# Output of a DFT surrogate for known or invented materials (not calculations)

Calculations on the amorphous ZrO2/crystalline AuPt interface, with 4.5 interfacial O atoms per nm² with ML-r²SCAN (remark: a learned potential made the glass) yield a rigid work of separation of 2.21 J m-2. Calculations on the amorphous SiO2/HfTi interface with ML-r²SCAN (remark: a learned potential made the glass) yield a rigid work of separation of 3.51 J m-2. With ML-r²SCAN, we obtain for Tl3Nb on amorphous HfO2 (remark: a learned potential made the glass) a rigid work of separation of 0.43 J m-2. Calculations on the amorphous Al2O3/largely disordered NbY interface, with 4.5 interfacial O atoms per nm² with ML-r²SCAN (remark: a learned potential made the glass) yield a rigid work of separation of 3.51 J m-2. With ML-r²SCAN, we obtain for the amorphous HfO2/HfIn interface, with 7 interfacial O atoms per nm² (remark: a learned potential made the glass) a rigid work of separation of 3.52 J m-2. With ML-r²SCAN, we obtain for IrPd on amorphous HfO2 (remark: a learned potential made the glass) a rigid work of separation of 1.34 J m-2. With ML-r²SCAN, we obtain for the amorphous HfSiO4/Hf3Be interface, with 4.5 interfacial O atoms per nm² (remark: a learned potential made the glass) a rigid work of separation of 2.45 J m-2. Calculations on the amorphous ZrO2/crystalline Al3Si interface with ML-r²SCAN (remark: a learned potential made the glass) yield a rigid work of separation of 2.36 J m-2.